Machine-learning estimates, not calculations

Q: What does estimated DFT-HSE06 give for the (B(Ge)–P(Ge)) defect complex in zinc-blende SiGe (space group F-43m) (chemically ordered alloy)?
A: The binding energy (positive if they attract) (Fermi level at mid-gap) is 0.2 eV.

Task: estimate the estimated DFT-HSE06 result for the (P(Ge)–Na(i)) defect complex in diamond-cubic germanium.
Answer: binding energy (positive if they attract) (between neutral defects) 0.09 eV

Q: What does ML-estimated DFT-HSE06 give for the (N(O)–Se(O)) defect complex in bixbyite indium(III) oxide (space group Ia-3)?
A: The binding energy (positive if they attract) (N_O(-1) + Se_O(0) → N_O–Se_O(-1)) is 0.18 eV.

Task: estimate the surrogate DFT-HSE06 result for the (Cd(Ga)–Li(i)) defect complex in CuAu-I ordered InGaAs2 (chemically ordered alloy).
Answer: binding energy (positive if they attract) (between neutral defects) 1.04 eV

Q: What does ML-estimated DFT-HSE06 give for the (Si(Ga)–Y(Ga)) defect complex in β-gallium(III) oxide?
A: The binding energy (positive if they attract) (Fermi level at mid-gap) is 0.1 eV.

Task: estimate the surrogate DFT-HSE06 result for the (Hf(Zr)–P(Zr)) defect complex in monoclinic zirconium dioxide (space group P2_1/c).
Answer: binding energy (positive if they attract) (Fermi level at the conduction band's bottom) 0.06 eV

Q: What does ML-predicted DFT-HSE06 give for the (In(C)–P(C)) defect complex in β-silicon carbide?
A: The binding energy (positive if they attract) (In_C(-1) + P_C(+1) → In_C–P_C(0)) is 0.25 eV.

Task: estimate the estimated DFT-HSE06 result for the (As(N)–Cl(N)) defect complex in wurtzite gallium(III) nitride.
Answer: binding energy (positive if they attract) (between neutral defects) 0.15 eV

Q: What does estimated DFT-HSE06 give for the (W(Ce)–Ce(i)) defect complex in cubic cerium dioxide?
A: The binding energy (positive if they attract) (W_Ce(+2) + Ce_i(+3) → W_Ce–Ce_i(+5)) is -0.21 eV.

Task: estimate the ML-predicted DFT-HSE06 result for the (Sc(Si)–K(i)) defect complex in α-quartz silicon dioxide.
Answer: binding energy (positive if they attract) (Sc_Si(0) + K_i(+1) → Sc_Si–K_i(+1)) 0.76 eV

Q: What does surrogate DFT-HSE06 give for As on Ga's site next to Li on Zn's site in InGaZnO4 (space group P2/m) (an ordered alloy)?
A: The binding energy (positive if they attract) (between neutral defects) is 2.7 eV.

Task: estimate the ML-DFT-HSE06 result for the (Pd(Si)–Pt(Si)) defect complex in diamond cubic silicon.
Answer: binding energy (positive if they attract) (Fermi level at the valence band's top) 0.7 eV